{"formula": "sodium zirconium manganese fluoride (NaZr2MnF11)", "sg": "I-4m2", "xc": "ML-r2SCAN+U", "splitting between the top valence band and the next same-spin band [eV]": 0.08}
{"formula": "YTlV4Cu6O16", "sg": "C2/c", "xc": "ML-r2SCAN+U", "splitting between the top valence band and the next same-spin band [eV]": 0.00}
{"formula": "iron gallium chloride (FeGaCl5)", "sg": "C2/m", "xc": "ML-r2SCAN+U", "splitting between the top valence band and the next same-spin band [eV]": 0.67}
{"formula": "potassium calcium plutonium oxide (K2CaPu3O12)", "sg": "P-1", "xc": "ML-r2SCAN meta-GGA", "splitting between the top valence band and the next same-spin band [eV]": 0.23}
{"formula": "cesium gadolinium fluoride (CsGd2F7)", "sg": "Cmmm", "xc": "ML-r2SCAN meta-GGA", "splitting between the top valence band and the next same-spin band [eV]": 0.01}
{"formula": "radium chromium protactinium oxide (RaCrPaO6)", "sg": "P312", "xc": "ML-r2SCAN+U", "splitting between the top valence band and the next same-spin band [eV]": 0.77}
{"formula": "Cu3W2O8(OH)2", "sg": "P21/c", "xc": "ML-r2SCAN meta-GGA", "splitting between the top valence band and the next same-spin band [eV]": 0.00}
{"formula": "lithium barium iridium oxide (LiBa3Ir2O9)", "sg": "P21/c", "xc": "ML-r2SCAN meta-GGA", "splitting between the top valence band and the next same-spin band [eV]": 0.00}
{"formula": "Gd3UO4Br4", "sg": "Amm2", "xc": "ML-r2SCAN+rVV10", "splitting between the top valence band and the next same-spin band [eV]": 0.03}
{"formula": "Ba2Mn3CoF8", "sg": "P-1", "xc": "ML-r2SCAN+U", "splitting between the top valence band and the next same-spin band [eV]": 0.10}
{"formula": "S14H20CuN4O12Zn", "sg": "P-1", "xc": "ML-r2SCAN+rVV10", "splitting between the top valence band and the next same-spin band [eV]": 0.35}
{"formula": "Mn5AlH2F11", "sg": "P2/c", "xc": "ML-r2SCAN+U", "splitting between the top valence band and the next same-spin band [eV]": 0.02}